Task: estimate the ML-r2SCAN meta-GGA result for the Pt-Pd-Zn compound PtPdZn6 (P4/mmm, no. 123).
Answer: resistivity × MFP, worst axis 9.4 ×10⁻¹⁶ Ω m²

Task: estimate the ML-r2SCAN meta-GGA result for Nb5Ru6Ir (P-4m2).
Answer: resistivity × MFP, worst axis 22.1 ×10⁻¹⁶ Ω m²

Q: What does ML-r2SCAN meta-GGA give for GeP5Y8 (I-4, no. 82)?
A: The resistivity × MFP, worst axis is 34.7 ×10⁻¹⁶ Ω m².

Task: estimate the ML-r2SCAN+rVV10 result for the tantalum molybdenum telluride Ta2MoTe5 (Cmcm, no. 63).
Answer: resistivity × MFP, worst axis 195 ×10⁻¹⁶ Ω m²

Task: estimate the ML-r2SCAN meta-GGA result for Cu8Cs2As (Immm).
Answer: resistivity × MFP, worst axis 91 ×10⁻¹⁶ Ω m²

Q: What does ML-r2SCAN meta-GGA give for Al7Os4Ti2Zn3Zr2 (I4/mmm, no. 139)?
A: The resistivity × MFP, worst axis is 45.5 ×10⁻¹⁶ Ω m².

Q: What does ML-r2SCAN meta-GGA give for C2GaNb4Si (P-6m2, no. 187)?
A: The resistivity × MFP, worst axis is 39.5 ×10⁻¹⁶ Ω m².

Q: What does ML-r2SCAN meta-GGA give for the Mg-Cu-In compound MgCu2In2 (Pmmn, no. 59)?
A: The resistivity × MFP, worst axis is 17.1 ×10⁻¹⁶ Ω m².

Q: What does ML-r2SCAN meta-GGA give for Au3CuGe2La3 (P-6m2, no. 187)?
A: The resistivity × MFP, worst axis is 46.6 ×10⁻¹⁶ Ω m².

Q: What does ML-r2SCAN meta-GGA give for the Ca-La-Ni-Ag compound CaLaNiAg (Amm2, no. 38)?
A: The resistivity × MFP, worst axis is 22.8 ×10⁻¹⁶ Ω m².

Q: What does ML-r2SCAN+rVV10 give for the strontium calcium nitride SrCaN (R3m, no. 160)?
A: The resistivity × MFP, worst axis is 294 ×10⁻¹⁶ Ω m².

Task: estimate the ML-r2SCAN meta-GGA result for the Rh-Pt-Cu compound Rh2Pt9Cu (Cmcm, no. 63).
Answer: resistivity × MFP, worst axis 9.6 ×10⁻¹⁶ Ω m²

Q: What does ML-r2SCAN meta-GGA give for Al3Ga16GeN21Sb7 (P3, no. 143)?
A: The resistivity × MFP, worst axis is 645 ×10⁻¹⁶ Ω m².

Task: estimate the ML-r2SCAN meta-GGA result for WLa4 (I4/m).
Answer: resistivity × MFP, worst axis 23.3 ×10⁻¹⁶ Ω m²

Task: estimate the ML-r2SCAN meta-GGA result for the Y-Nb-In-Ni compound YNb12In4Ni2 (Pmmm, no. 47).
Answer: resistivity × MFP, worst axis 24.2 ×10⁻¹⁶ Ω m²

Task: estimate the ML-r2SCAN meta-GGA result for the barium silicide Ba3Si4 (Cmcm, no. 63).
Answer: resistivity × MFP, worst axis 98 ×10⁻¹⁶ Ω m²